Surrogate-model predictions

| Compound | Space group | System | Method | Remark | Result |
|---|---|---|---|---|---|
| InGaAs2 | P-4m2 | Si hopping via vacancies, ordered zinc-blende, on As's site, paired with a vacancy of As, charge -2 | ML-predicted r2SCAN | - | kinetic barrier to long-range diffusion 2.5 eV |
| hafnon, HfSiO4 | - | substitutional F on the O sublattice next to a Nb_Si substitution | estimated HSE06 | - | reaction energy gain for F_O(-1) + Nb_Si(-1) → F_O–Nb_Si(-2) 0.93 eV |
| tetragonal rutile SnO2 | - | nearest-neighbour pair of P occupying one Sn site and one Zn atom in place of a host Sn atom | ML-HSE06 | - | binding energy for E_F pinned at the valence band's top 0.49 eV |
| monoclinic HfO2 | P21/c | W_Hf substitutional defect adjacent to one Cu atom in an interstitial position | ML-estimated HSE06 | - | binding energy (positive if they attract) (W_Hf(-1) + Cu_i(+1) → W_Hf–Cu_i(0)) 0.87 eV |
| TiN | Fm-3m | F hopping via vacancies, rock-salt, on Ti's site, paired with a vacancy of Ti | ML-predicted r2SCAN | - | energy barrier for diffusion (excluding formation) 3.21 eV |
| theta-Al2O3 | C2/m | Hf on the Al site next to K in place of one Al atom | surrogate HSE06 | - | binding energy with the Fermi level at the conduction band's bottom -0.22 eV |
| β-Si3N4 | - | iodine substituting for nitrogen paired with tantalum in place of one silicon atom | estimated HSE06 | shallow levels aren't counted | distance of the +2/+1 level below the conduction band 3.25 eV |
| cubic Y2O3 | - | P replacing an Y atom next to a Cu interstitial | estimated HSE06 | shallow levels aren't counted | ε(+3/+1) measured down from the conduction band edge 2.34 eV |
| anatase TiO2 | I41/amd | Sr_Ti substitutional defect directly beside Al occupying one Ti site | estimated HSE06 | - | neutral complex dissociation energy 1.01 eV |
| zinc-blende ZnSe | F-43m | complex of Cu on the Zn site and substitutional P on the Zn sublattice | estimated HSE06 | - | binding energy (positive if they attract) (between neutral defects) 1.84 eV |
| bulk hexagonal BN | - | complex of substitutional Li on the B sublattice and a W atom occupying a B site | surrogate HSE06 | - | binding energy of the neutral pair 5.16 eV |
| zinc-blende InP | F-43m | Ge atom occupying an In site beside Cd at an In site | surrogate HSE06 | - | binding energy for Cd_In(-1) + Ge_In(+1) → Cd_In–Ge_In(0) 0.32 eV |
| wurtzite AlN | - | La on Al's site next to a vacancy of N | ML-predicted HSE06 | - | binding energy (positive if they attract) (La_Al(0) + v_N(0) → La_Al–v_N(0)) 1.79 eV |
| CdTe | - | Sb_i(+2), zinc-blende | ML-estimated r2SCAN | - | long-range migration barrier 0.78 eV |
| zinc-blende GaP | - | Ru interstitial [+2] | ML-estimated r2SCAN | - | diffusion barrier 1.38 eV |
| diamond | - | Ni interstitial and O at a site normally held by C side by side | ML-estimated HSE06 | - | binding energy (positive if they attract) (O_C(-1) + Ni_i(-1) → O_C–Ni_i(-2)) 3.14 eV |
| zinc-blende AlAs | - | interstitial Na beside a Mn_i interstitial | ML-HSE06 | - | binding energy (attraction positive) for Mn_i(+1) + Na_i(+1) → Mn_i–Na_i(+2) -0.14 eV |
| bixbyite In2O3 | - | N substituting for O next to S replacing an O atom | surrogate HSE06 | shallow levels aren't counted | +1/-1 level relative to the VBM 2.43 eV |
| α-quartz SiO2 | P3221 | complex of a beryllium atom occupying a silicon site and sulfur on the oxygen site | estimated HSE06 | shallow levels aren't counted | ε(+2/+1) − E_V 1.48 eV |
| Cu2O | Pn-3m | Fe_Cu-Sn_Cu complex | surrogate HSE06 | shallow levels aren't counted | thermodynamic +1/0 level above the valence band 1.25 eV |
| Sc2O3 | Ia-3 | S migration by the vacancy mechanism, bixbyite, on O's site, paired with a vacancy of O, charge +2 | estimated r2SCAN | - | migration barrier 1.9 eV |
| c-Si | - | complex of gallium at a silicon site and a phosphorus atom occupying a silicon site | ML-estimated HSE06 | - | complex binding energy, Ga_Si(-1) + P_Si(+1) → Ga_Si–P_Si(0) 0.78 eV |
| zinc-blende ZnS | - | interstitial potassium paired with a potassium atom at an interstitial site | ML-predicted HSE06 | - | binding energy of the pair in charge state +2 -0.22 eV |
| monoclinic ZrO2 | P21/c | Ba substituting for Zr next to Si substituting for Zr | ML-estimated HSE06 | - | binding energy (positive if they attract) (between neutral defects) 1.8 eV |